* VLi₂Cu₄ (space group Immm): ML-DFT-r2SCAN estimated band gap 0.00 eV
* amorphous As55Ta19Se26: ML-r2SCAN+rVV10 (remark: a learned potential made the glass) elastic modulus (E) 38.2 GPa
* K₂Na₃TlBr₆ (space group C2/m): ML-DFT-HSE06 estimated band gap 4.36 eV
* In₀.₁₂₅Ga₀.₈₇₅P/Ge₀.₉₃₇₅Sn₀.₀₆₂₅ heterojunction on a (001) In₀.₂₅Al₀.₇₅As substrate: ML-HSE06 + SOC (remark: this method failed a lab check) Ec(Ge₀.₉₃₇₅Sn₀.₀₆₂₅) - Ec(In₀.₁₂₅Ga₀.₈₇₅P) -0.24 eV
* Ta₄Au₂C₃ (space group P-3m1), (01-12) surface plane: ML-DFT-r2SCAN surface energy per unit area 1.80 J m⁻²
* Fe4Ga3Ge (space group R3): ML-DFT-r2SCAN elastic shear modulus 61 GPa
* Cr₂Si (space group I4/mmm), (001) surface plane: an ML model of the study of adsorption in HSE06+D4 (starting from r2SCAN's structures) HSE06-D4 adsorption energy of H₂O -0.59 eV
* amorphous Si29Sb14As7Se50: ML-r2SCAN+rVV10 (remark: a learned potential made the glass) elastic modulus (E) 19.5 GPa